Predictions of a model fitted to DFT for real and hypothetical materials (not calculations).

With ML-DFT (r2SCAN), we obtain for OsO<sub>2</sub> (P4<sub>2</sub>/mnm, #136) a ρ(300 K) of 13.7 μΩ·cm.
Calculations on ZnHf<sub>2</sub>P (P6<sub>3</sub>/mmc, #194) with ML-DFT (PBEsol) yield a ρ(300 K) of 38.6 μΩ·cm.
Calculations on SrAlSi3 (I4mm) with ML-DFT (r2SCAN) yield a ρ(300 K) of 17.6 μΩ·cm.
Calculations on Ta<sub>5</sub>ScC<sub>6</sub> (C2/m, #12) with ML-DFT (r2SCAN) yield a ρ(300 K) of 21.6 μΩ·cm.
With ML-PBEsol + spin-orbit coupling, we obtain for GaVNb<sub>2</sub> (P4<sub>2</sub>/mmc, #131) a ρ(300 K) of 120 μΩ·cm.
With ML-DFT (r2SCAN), we obtain for Nb<sub>2</sub>AuHf<sub>3</sub> (P6<sub>3</sub>/mmc, #194) a ρ(300 K) of 71 μΩ·cm.
With ML-DFT (r2SCAN), we obtain for Y6Sc13Cu4 (C2) a ρ(300 K) of 231 μΩ·cm.
With ML-DFT (r2SCAN), we obtain for ScAs (Fm-3m, #225) a ρ(300 K) of 17.9 μΩ·cm.
Calculations on Ni<sub>2</sub>CoCr (P4/mmm, #123) with ML-DFT (PBEsol) yield a ρ(300 K) of 9.9 μΩ·cm.
With ML-DFT (r2SCAN), we obtain for ScNdSb<sub>2</sub> (R-3m, #166) a ρ(300 K) of 22.2 μΩ·cm.
With ML-DFT (r2SCAN), we obtain for AuYP<sub>2</sub> (Pnma, #62) a ρ(300 K) of 46.3 μΩ·cm.
With ML-PBEsol + spin-orbit coupling, we obtain for Co<sub>4</sub>ZrGdGe<sub>2</sub>B<sub>2</sub> (Cm, #8) a ρ(300 K) of 36.4 μΩ·cm.
With ML-DFT (r2SCAN), we obtain for Sn<sub>3</sub>Zn<sub>2</sub>IrY<sub>3</sub> (P-62m, #189) a ρ(300 K) of 42.3 μΩ·cm.
Calculations on Y2Mg2AgRh7 (Imma) with ML-DFT (r2SCAN) yield a ρ(300 K) of 32.9 μΩ·cm.
Calculations on Cr6Ni4H5N3O2 (R-3m) with ML-DFT (r2SCAN) yield a ρ(300 K) of 55 μΩ·cm.
With ML-DFT (r2SCAN), we obtain for Hg<sub>3</sub>ScTeS<sub>3</sub> (Cc, #9) a ρ(300 K) of 113 μΩ·cm.